the lanthanum(III) selenide(10-12) surface [P-3m1] was studied in ML-r2SCAN+rVV10, where its ionization energy equals 5.25 eV. Cs4NaNp3O12 [Immm] was studied in ML-DFT-HSE06, where its estimated band-gap energy equals 2.82 eV. Within ML-DFT-r2SCAN, a Re₃La electrode on a-HfO₂ (remark: a learned potential made the glass) is found to have a work per unit area to separate the interface without relaxation of 2.76 J/m^2. non-crystalline GeAlON (25.6 at.% Ge, 9.9 at.% Al, 61.2 at.% O and 3.2 at.% N) was studied in ML-DFT-r2SCAN (remark: a learned potential made the glass), where its ε_s equals 7.19. Within ML-r2SCAN+rVV10, Ba1 Ca3 K8 Se16 U4 [P1] (at 300 K) is found to have an isotope-pure lattice thermal conductivity (LTC) of 1.27 W/m-K. Within ML-r2SCAN+rVV10 with HSE06 band edges, N on Se's site in YBiSe3 [P21/m] (in the growth that favours it most) (remark: further charges may be stable) is found to have a formation energy for E_F in the middle of the band gap of 2.04 eV. Al2 F20 I1 Li7 [Pnma] was studied in ML-DFT-r2SCAN, where its electron effective mass m* equals 8.2 m0. Within ML-r2SCAN+rVV10, Cd(0001) on CoSi(001) (FeSi structure) (remark: this method failed a lab check) is found to have an ideal work of separation of 1.69 J/m^2. La2 Lu1 O12 Sb1 Ta2 [C2/c] was studied in ML-HSEsol, where its estimated band-gap energy equals 5.37 eV. non-crystalline As-S-Se (30 at.% S and 12 at.% Se, balance As) was studied in ML-r2SCAN+rVV10 (remark: a learned potential made the glass), where its formation energy equals 0.00 eV/atom. Ba2 I1 O4 P1 [P-1] was studied in ML-r2SCAN+rVV10, where its effective hole mass equals 2.08 m0. the B6 Ca7 O18 Zr1(11-20) surface [R-3] (from the bulk band edges) was studied in ML-DFT-HSE06, where its ionization energy equals 5.51 eV. Na(110) bonded to NaF(110) was studied in ML-r2SCAN+rVV10 (remark: this method failed a lab check), where its ideal work of separation equals 0.43 J/m^2. Ni(111) bonded to ZrC(110) was studied in ML-r2SCAN+rVV10 (remark: this method failed a lab check), where its ideal work of separation equals 4.32 J/m^2. Mn1 Mo1 O6 Sr1 [P312] was studied in ML-r2SCAN+U (remark: without LO-TO splitting), where its maximum zone-center phonon frequency (no LO-TO splitting) equals 757 cm⁻¹. Within ML-DFT-HSE06, non-crystalline TaSrON (29.54 at.% Ta, 0.91 at.% Sr, 59.11 at.% O and 10.43 at.% N) (remark: a learned potential made the glass) is found to have an estimated E_g including tail states of 3.67 eV. Bi2 Ga4 Se9 [P2₁/m] was studied in an ML model of a calculation of effective masses (r2SCAN on HSE06+D3's structure, without spin-orbit coupling), where its mean hole effective mass m_h* equals 1.40 m0. Ba1 Fe4 S7 Y1 [C2] was studied in ML-DFT-HSE06, where its optical dielectric constant equals 6.82. Al1 C1 N3 Sr1 Zr2 [R3m] was studied in ML-DFT-r2SCAN, where its estimated band-gap energy equals 0.31 eV. Within ML-DFT-r2SCAN, TlIn2Sn6As [P321] is found to have an estimated band-gap energy of 0.00 eV. Within ML-r2SCAN+rVV10 with HSE06 band edges, trigonal CaSb₂O₆(11-20) contacted by CsCl-type SmRh(110) (remark: this method failed a lab check; 4f levels left out) is found to have a Φ_Bn of 0.49 eV. non-crystalline Ga-Y-O (cation ratio Ga:Y = 54:46) was studied in ML-DFT-r2SCAN (remark: a learned potential made the glass), where its formation energy equals -2.90 eV/atom. non-crystalline Te-Ti-O (cation ratio Te:Ti = 70:30) was studied in ML-r2SCAN+rVV10 (remark: a learned potential made the glass), where its modulus of elasticity in tension equals 55 GPa. the Zn₀.₃₁₂₅Mg₀.₆₈₇₅S₀.₈₇₅Se₀.₁₂₅–ZnSe heterointerface on a (001) GaAs substrate was studied in ML-HSE06 + SOC (remark: this method failed a lab check), where its valence-band edge of Zn₀.₃₁₂₅Mg₀.₆₈₇₅S₀.₈₇₅Se₀.₁₂₅ above that of ZnSe equals -1.09 eV.